# Properties predicted by machine learning for possibly hypothetical materials (not first-principles results)

formula; symmetry; case; method; ionization potential [eV]
As6 Cs3 Mg2 Sr4 Y1 (0 1 0); P-1, no. 2; -; ML-r2SCAN+rVV10; 2.11
Ga1 Mg2 N4 Sb1 (0 1 0); Pc, no. 7; -; ML-r2SCAN+rVV10; 5.21
Li3CuOs3PdCl22; P21/c; (010) surface; ML-DFT (r2SCAN); 7.09
iron orthotantalate (01-12); P3_121, no. 152; -; ML-DFT (r2SCAN); 7.18
F4 K2 Mg1 (1 0 0); Cmce, no. 64; -; ML-DFT (r2SCAN); 6.70
ordered Na0.5Li0.5BH12N2O2 (10-13); P-3m1, no. 164; -; ML-r2SCAN+rVV10; 6.00
Ac2 La1 O6 Rb3 (2 0 -1); C2/m, no. 12; -; ML-DFT (r2SCAN); 2.99
Ba2HgO3; C2/c; (010) surface; ML-r2SCAN+rVV10; 3.42
Br4 Cs2 I2 Pd1 (1 0 1); I4/mmm, no. 139; -; ML-r2SCAN+rVV10; 6.02
AlHfBO5; P-1; (001) surface; ML-r2SCAN+U+rVV10; 7.45
Ba2 Ge1 Se4 (1 0 -1); P2_1/m, no. 11; -; ML-r2SCAN+rVV10; 4.35
Br2 O1 Th1 (0001); P6_3/mmc, no. 194; -; ML-r2SCAN+rVV10; 7.38
ordered Mg3P0.5As1.5 (1 1 1); Ia-3, no. 206; -; ML-DFT (r2SCAN); 4.41
Ba12 S5 Se10 Sr1 (1 0 -1); Pc, no. 7; -; ML-r2SCAN+rVV10; 4.25
As1 O6 Sr2 V1 (3 1 0); Pna2_1, no. 33; -; ML-DFT (r2SCAN); 5.32
B2 La1 O6 Y1 (1 -1 0); P1, no. 1; -; ML-DFT (r2SCAN); 6.02
As1 Be3 Ga1 Te3 (11-20); P3m1, no. 156; -; ML-r2SCAN+rVV10; 5.33
NiTa2O6; Immm; (010) surface; ML-r2SCAN+U; 7.36
As1 Ge1 O1 Se3 (0 1 0); Pmmm, no. 47; -; ML-r2SCAN+rVV10; 5.79
Cu2Mg7S8; P-3m1; (10-10) surface; ML-DFT (r2SCAN); 4.71
SrNiTi(PO4)3; R3; (10-10) surface; ML-r2SCAN+U; 8.00
Fr11 Rb1 Sb12 (1 3 1); C2, no. 5; -; ML-r2SCAN+rVV10; 2.44
Ge2 Na2 O7 Zr1 (-2 1 2); P-1, no. 2; -; ML-DFT (r2SCAN); 6.13
Ac2 Np1 O6 (0 1 0); Pnnm, no. 58; -; ML-DFT (r2SCAN); 4.46